ML-r2SCAN+rVV10 predicts that I41md NbP(001) on P-43m Cu3VS4(110) (remark: this method failed a lab check) has a work of separation of 2.50 J/m².
ML-HSEsol predicts that MgV$_2$Co$_3$Sb$_3$ (magnesium vanadium cobalt antimonide) in Cc has an estimated band gap of 1.29 eV.
ML-r2SCAN+rVV10 with HSE06 band edges gives Pm-3m RbAu(110) on C2/m Zn2V2O7(111) a valence offset (film less substrate) of 3.09 eV.
ML-r2SCANh gives Mg$_{15}$BaO$_{24}$ (magnesium barium oxide) in P1 an estimated band gap of 4.83 eV.
ML-r2SCAN+rVV10 with HSE06 band edges gives the Cm ScAl$_3$N$_4$ (010) [wurtzite (11-20)]/Fm$\bar{3}$m LiI (100) interface a valence offset (film less substrate) of -0.27 eV.
ML-r2SCAN+rVV10 with HSE06 band edges predicts that Cr(110) on BaWO4(101) (scheelite structure) has an electron barrier of 1.42 eV.
ML-HSE06 + SOC predicts that the InAs–InAlAs (In content 81.25%) heterointerface on In$_{0.3125}$Ga$_{0.6875}$Sb(001) (remark: this method failed a lab check) has a hole barrier from the first layer into the second of 0.02 eV.
ML-HSE06 + SOC predicts that the In$_{0.0625}$Ga$_{0.9375}$As$_{0.6875}$Sb$_{0.3125}$–ZnCdS (Zn content 43.75%) heterointerface on In$_{0.375}$Al$_{0.625}$As(001) (remark: this method failed a lab check) has an electron barrier from the first layer into the second of -0.09 eV.
ML-r2SCAN+U+rVV10 predicts that Ba2Cu2O5 in Pna21 has a shear modulus of 20.2 GPa.
ML-r2SCAN+rVV10 gives Pm$\bar{3}$n Nb$_3$Te (100) on Pnma Ca$_2$Si (001) (remark: this method failed a lab check) a work of separation of 2.00 J/m².
ML-HSE06 predicts that a Li$_{Be}$ center in Cd$_3$BeTe$_4$ (cadmium beryllium telluride) in I$\bar{4}$2m (remark: further charges may be stable) has a transition level above valence band (+1/0) of 0.02 eV.
ML-r2SCAN predicts that Pd3Au2Ga2 in C2/m has a plasma frequency of 6.13 eV.
ML-r2SCAN+rVV10 with HSE06 band edges predicts that Fm$\bar{3}$m Al (110) on Pnma CsPbBr$_3$ (010) (remark: this method failed a lab check) has an electron barrier of 0.49 eV.
ML-r2SCAN+rVV10 predicts that Fd$\bar{3}$m C (111) on P$\bar{4}$m2 Si$_3$Ge (112) [diamond structure (110)] (remark: this method failed a lab check) has a work of separation of 4.67 J/m².
ML-r2SCAN+rVV10 gives the (001) facet of K$_2$MoSe$_4$ (potassium molybdenum selenide) in Pm an ionization potential of 4.83 eV.
ML-r2SCAN+rVV10 predicts that K$_6$MnSb$_5$S$_{12}$ in C2 has a formation energy of -0.88 eV per atom.
ML-r2SCAN gives the (100) surface of Pa2Al3BiPb4O15 in Pca21 a surface energy of 0.85 J/m².
ML-r2SCAN gives a-Ta–Ti–Si (54 at.% Ta, 23 at.% Ti and 23 at.% Si) (remark: a learned potential made the glass; the modulus is about 15% above a fully relaxed glass's) a Young's modulus of 164 GPa.
ML-r2SCAN+rVV10 predicts that melt-quenched amorphous Zn$_{0.38}$W$_{0.34}$Sn$_{0.28}$O$_x$ (remark: a learned potential made the glass) has a formation energy of -1.93 eV/atom.
ML-r2SCAN+rVV10 gives R3m MoS$_2$ (0001) on P$\bar{3}$1m BaSb$_2$O$_6$ (11$\bar{2}$0) (remark: this method failed a lab check) a work of separation of 0.33 J/m².
ML-r2SCAN on a learned potential's paths gives migration of the N vacancy in InTh$_2$N$_2$ (indium thorium nitride) in I4/mmm (path: the easiest) a migration barrier of 1.40 eV.
ML-r2SCAN gives melt-quenched amorphous Al$_{0.48}$Zr$_{0.46}$Ta$_{0.06}$O$_x$ (remark: a learned potential made the glass) a static dielectric constant of 16.3.
ML-r2SCAN+D4 gives the (310) facet of ThPa$_3$Se$_{10}$ (thorium protactinium selenide) in Pbcn a surface energy of 0.61 J/m².
ML-r2SCAN gives the (001) surface of Pb3TiO8 in Immm an ionization potential of 7.44 eV.
an ML model of the study of a defect (r2SCAN+rVV10, against HSE06's band edges) predicts that a H$_{i}$ center in ordered WSe$_{1.5}$S$_{0.5}$ in P6$_3$/mmc (remark: further charges may be stable) has a defect's formation energy in mid-gap, under the growth that favours it of 1.69 eV.
ML-r2SCAN predicts that Cr2CoZr2 in Cmcm has an estimated band gap of 0.00 eV.
ML-r2SCAN gives Al$_3$Ru on an a-SiO$_2$ substrate (remark: a learned potential made the glass) a unrelaxed work of separation of 0.79 J/m².
ML-HSE06 + SOC predicts that the InGaP (In content 18.75%)–Al$_{0.3125}$Ga$_{0.6875}$As$_{0.9375}$Sb$_{0.0625}$ heterointerface on AlP(001) (remark: this method failed a lab check) has an electron barrier from the first layer into the second of -0.11 eV.
ML-r2SCAN+rVV10 gives P-1 Mg2V2O7(001) on Fd-3m ZnGa2O4(100) (remark: this method failed a lab check) a work of separation of 1.61 J/m².
ML-r2SCAN with HSE06 band edges gives a film of HfSn on AlP (001) (remark: this method failed a lab check) an electron barrier of 0.49 eV.
ML-r2SCAN predicts that intermetallic Ca$_4$RhBi (11$\bar{1}$) in C2/c has a work function of 2.74 eV.
ML-r2SCAN gives intermetallic Zr$_2$CrAl in Pmma an estimated band gap of 0.00 eV.